This document contains no calculations or measurements, only machine-learned estimates of what each named method would give. Some random noise has been added.

Question: For scandium at the germanium position paired with nitrogen at an interstitial site in zinc-blende Si0.5Ge0.5 (ordered alloy structure), what is the pair binding energy for neutral pair from neutral constituents (isolated defects minus complex) in ML-HSE06? Answer: 2.17 eV.
For the binding energy (positive if they attract) (between neutral defects) of the complex formed by substitutional Ru on the Ge site and substitutional Cr on the Ge site (RuGe–CrGe) in zinc blende Si0.5Ge0.5 (F-43m, ordered alloy), ML-HSE06 yields 0.3 eV.
ML-HSE06 | the defect in diamond cubic Si (Fd-3m) made by adding the ruthenium interstitial to a vacancy with three Se on neighbouring lattice sites | interstitial detachment energy (cost of moving the added interstitial far from the cluster, all species neutral) | 1.2 eV
For Nb on Ge's site next to interstitial B in diamond-cubic Ge (Fd-3m), ML-HSE06 gives the E_bind for neutral pair from neutral constituents (> 0 is attractive) as about 1.99 eV.
System: the complex formed when interstitial tungsten joins the C3V complex in silicon-I (remark: all defects neutral); functional: ML-HSE06; interstitial trapping energy: 3.4 eV.
For B on Si's site next to interstitial Co in zinc-blende SiGe (F-43m, an ordered alloy), the ML-HSE06 binding energy for neutral defects (> 0 is attractive) is about 1.47 eV.
Density functional theory with ML-HSE06 puts the binding energy (positive if they attract) (between neutral defects) for the Au–Li complex (Au_i–Li_Ge) in α-germanium at about 3.3 eV.
Note on the yttrium–magnesium complex (Y_Si–Mg_Si) in zinc-blende Si0.5Ge0.5 (atomically ordered alloy): binding energy E_b for neutral defects (energy cost of separating the pair) with ML-HSE06 is about 0.8 eV.
Here the total neutral-cluster binding energy for the vacancy-centred BiMg3V cluster in diamond cubic Si (Fd-3m) is given by ML-HSE06 as 6.6 eV.
Question: For the dopant-decorated vacancy In2As2V in diamond cubic Si (Fd-3m), what is the total binding energy (fully separated minus clustered, neutral charge states throughout) in ML-HSE06? Answer: 6.4 eV.
The binding energy E_b (neutral defects, > 0 is attractive) obtained with ML-HSE06 for a cobalt-on-silicon substitution next to a sulfur-on-silicon substitution (Co_Si–S_Si) in zinc-blende SiGe (an ordered alloy) is about 1.9 eV.
Note that the ML-HSE06 interstitial trapping energy (energy before capture minus energy after, neutral charge states throughout) for a complex of one vacancy and four Mg on adjoining lattice sites in elemental silicon-I after capturing one titanium atom in an interstitial position is 2.09 eV.
For the complex formed when one zirconium atom in an interstitial position joins a complex of one vacancy and three Bi on adjoining lattice sites in diamond cubic silicon (Fd-3m), the ML-HSE06 attachment energy (one extra neutral interstitial joining a neutral cluster, positive if bound) is about 1.7 eV.
